Within ML-r2SCAN meta-GGA, Y3Al14In4Ni3 (space group P2/c) is found to have a states at the Fermi level of 0.275 per eV per atom.
Within ML-r2SCAN meta-GGA, HfNi4Cu (space group F-43m) is found to have a states at the Fermi level of 0.584 per eV per atom.
Within ML-r2SCAN meta-GGA, La3Sc24Cu8Au21 (space group P212121, #19) is found to have a states at the Fermi level of 0.607 per eV per atom.
Within ML-r2SCAN meta-GGA, Sc3MnSn3Ru2Pt2 (space group P-6m2, #187) is found to have a states at the Fermi level of 0.496 per eV per atom.